Estimated by a model fitted to DFT

formula & method & remark & work of separation [J/m^2] \\
\hline
Ir$_2$Si(001) (Pnma)/MgMoN$_2$(0001) (P6$_3$/mmc) & ML-predicted r2SCAN+rVV10 & this method failed a lab check: work of separation & 2.5 \\
Ti$_3$AlN(100) (Pm-3m)/Nb$_3$B$_2$(100) (P4/mbm) & ML-predicted r2SCAN+rVV10 & - & 3.8 \\
MgAu(110) (Pm-3m)/Fe$_4$N(100) (Pm-3m) & ML-predicted r2SCAN+rVV10 & - & 2.7 \\
CdTe(110) (F-43m)/CaHBr(001) (P4/nmm) & ML-predicted r2SCAN+rVV10 & - & 0.2 \\
YSi$_2$(001) (I4$_1$/amd)/LaS(100) (Fm-3m) & ML-predicted r2SCAN+rVV10 & - & 1.7 \\
TaP(001) (I4$_1$md)/Au(110) (Fm-3m) & ML-predicted r2SCAN+rVV10 & - & 3.9 \\
MgPd(110) (Pm-3m)/VN(100) (Fm-3m) & ML-predicted r2SCAN+rVV10 & - & 1.6 \\
P63/mmc Re(10-11) on I-4 Zr3Te(100) & ML-predicted r2SCAN+rVV10 & - & 3.7 \\
CdF$_2$(110) (Fm-3m)/BP(110) (F-43m) & ML-predicted r2SCAN+rVV10 & - & 1.4 \\
Ag$_2$F(10-10) (P-3m1)/NaI(110) (Fm-3m) & ML-predicted r2SCAN+rVV10 & this method failed a lab check: work of separation & 0.7 \\
WN(0001) (P-6m2)/ZrRu(100) (Pm-3m) & ML-predicted r2SCAN+rVV10 & - & 5.9 \\
Be(0001) on YF3(111) (β-YF3 structure) & ML-predicted r2SCAN+rVV10 & this method failed a lab check: a work of adhesion's change between two substrates & 0.5 \\
C2221 Y3TaO7(010) on Fm-3m RbBr(100) & ML-predicted r2SCAN+rVV10 & - & 0.5 \\
Ru$_5$Si$_3$(010) (Pbam)/TcP$_3$(100) (Pnma) & ML-predicted r2SCAN+rVV10 & this method failed a lab check: work of separation & 3.4 \\
TaN(10-10) (P-62m)/Sr$_2$NBr(0001) (R-3m) & ML-predicted r2SCAN+rVV10 & this method failed a lab check: work of separation & 0.6 \\
Zr$_2$Se(010) (Pnnm)/PdHg(110) (P4/mmm) & ML-predicted r2SCAN+rVV10 & - & 2.5 \\